These calculated values have been blurred a little, so none is exact.

For a complex of an Al-on-Si substitution and a vanadium-on-Si substitution in 4H-carborundum (P6_3mc, No. 186), the approximate HSE06 (1-/0) defect level above the top of the valence band is 1.36 eV.
Within approximate r2SCAN, the segregation energy from bulk Si0.75Ge0.25 for Li as an interstitial at the interface of Si on Si0.75Ge0.25(001) (1.66×10¹⁴ per cm²) (remark: the alloy is an ordered stand-in) comes to about 0.0 eV.
The E_seg (bulk → site) for Ga for Si in plane 3 (site 1, with 4 Si as neighbours) at a contact of amorphous Zr0.50Si0.50 on Si, sample 3, according to approximate HSE06 (Ansatz, unrelaxed), is about -0.66 eV.
We consider a complex of a Ga-on-Si substitution and a Si vacancy in 4H-carborundum (P6_3mc, No. 186) (remark: Ga_Si–v_Si(0) can rearrange into a lower defect; Ga_Si–v_Si can rearrange into a lower defect; v_Si can rearrange into a lower defect), for which the approximate HSE06 E_bind for neutral defects (positive if bound) is about 0.01 eV.
Next is the Al0.5Ga0.5As/GaAs(001) heterojunction, where approximate HSE06 puts the valence band offset of Al0.5Ga0.5As with respect to GaAs at about -0.38 eV.
Approximate HSE06 predicts the E_bind for neutral defects (positive if bound) for a complex of a Sr-on-Zr substitution and interstitial F in m-zirconium oxide (remark: Sr_Zr–F_i(0) can rearrange into a lower defect; the host may rearrange around Sr_Zr–F_i(0); Sr_Zr–F_i can rearrange into a lower defect; the host may rearrange around Sr_Zr(0); the host may rearrange around F_i(0); F_i can rearrange into a lower defect) to be about 1.64 eV.
Here the E_bind for neutral defects (positive if bound) for a complex of a Ge-on-Si substitution and a P-on-Si substitution in 4H-carborundum is given by approximate HSE06 as 0.25 eV.
Turning to the 2D heterostructure MgAl2Se4/GaS (remark: this method failed a lab check: barrier for holes), the approximate r2SCAN+rVV10 with HSE06 band edges valence band offset of GaS with respect to MgAl2Se4 amounts to about -1.18 eV.
According to approximate r2SCAN, the E_bind for (H_i–O_i)′ formed from H_i^{•} + O_i′′ (positive if bound) for a complex of interstitial H and an O interstitial in A-type lanthanum(III) oxide equals about 0.64 eV.
